Estimated by a model fitted to DFT

crystal  functional  remark  interfacial work of separation [J m⁻²]
Si3Ge (110) [diamond structure (100)]/InGaP2 (112) [zincblende (110)]  ML-r2SCAN+rVV10  -  1.53
Ni2In3 (01-11)/ScGe (010)  ML-r2SCAN+rVV10  -  1.69
CuInSe2 (110)/PtS (101)  ML-r2SCAN+rVV10  -  0.84
C2/m Ni3Sn4(100) on P63mc ZnO(11-20)  ML-r2SCAN+rVV10  this method failed a lab check: work of separation  1.57
Al (111)/β-YF3-type YF3 (111) stack  ML-r2SCAN+rVV10  this method failed a lab check: a work of adhesion's change between two substrates  0.55
Re (10-10)/cubic TaN (100)  ML-r2SCAN+rVV10  -  3.78
FeAs2 (101)/BaZnO2 (01-12)  ML-r2SCAN+rVV10  -  1.3
AlP (111)A/cubic ZnS (111)B  ML-r2SCAN+rVV10  -  2.36
WO3 (001)/Ba3P4 (110)  ML-r2SCAN+rVV10  -  1.02
HfIr3 (110)/TiSi2 (021) (Cmcm)  ML-r2SCAN+rVV10  -  5.5
ZrRu (110)/SrSnO3 (001)  ML-r2SCAN+rVV10  this method failed a lab check: work of separation  3.65
Pm-3m TmMg(110) on Fd-3m SrPd2(110)  ML-r2SCAN+rVV10  -  2.86
Bi (0001)/TiO2 (101) (anatase type) stack  ML-r2SCAN+rVV10  this method failed a lab check: a work of adhesion's change between two substrates  0.32
I4/mmm Ba2SnO4(001) on P63mc CdSe(10-10)  ML-r2SCAN+rVV10  -  0.59
Fm-3m Au(111) on R-3c NaNO3(11-20)  ML-r2SCAN+rVV10  this method failed a lab check: work of separation  0.36
Cu2GeTe3 (010)/cubic HfO2 (110)  ML-r2SCAN+rVV10  this method failed a lab check: work of separation  0.47
Mo2N (100)/cubic C (111)  ML-r2SCAN+rVV10  this method failed a lab check: work of separation  5.15
Mo (110)/Pd5B2 (100)  ML-r2SCAN+rVV10  -  4.07
TaGe2 (0001)/ZrIr3 (111)  ML-r2SCAN+rVV10  -  4.58
LaH2 (111)/InSiTe3 (0001)  ML-r2SCAN+rVV10  this method failed a lab check: work of separation  1.55
Pm-3m FeRh(100) on P-6m2 TaN(11-20)  ML-r2SCAN+rVV10  -  4.48
Pm-3m Ti3AlN(100) on Pm-3m Fe4N(100)  ML-r2SCAN+rVV10  -  4.18
Th (111)/Pd (111)  ML-r2SCAN+rVV10  -  4.75
Ir (111)/Al5C3N (0001)  ML-r2SCAN+rVV10  this method failed a lab check: work of separation  2.37